Estimates, from a fitted model

For each compound: ML-estimated E_g [eV]; ML-estimated shear modulus μ [gigapascals]; ML-estimated static dielectric constant; ML-estimated polycrystalline bulk modulus [GPa]; ML-estimated highest phonon frequency [cm⁻¹]
Ga₁.₉₇Cu₀.₀₃S₂.₉: 2.8, 25, 9.5, 48.3, 409
monoclinic O6 S1 Sn3 (C2/c, #15): 3.1, 33, 13.2, 64, 879
Ag3As0.12Tl0.88S3: 1.5, 7.6, 17.2, 33.1, 355
Se0.9S0.1F6: 6.3, 4.3, 3.80, 7.6, 925
As2 Ba1 Si1: 1.3, 23, 16.0, 47.5, 434
rhombohedral CuIn₀.₅Cr₀.₅O₂ (R-3m, #166): 2.6, 49, 9.0, 154, 726
Cs₂AgBiBr₃.₉₃I₂.₀₇: 2.2, 9, 12.7, 21.6, 173
Ag1 As1 In2 Se2: 0.79, 18, 11.9, 48.9, 232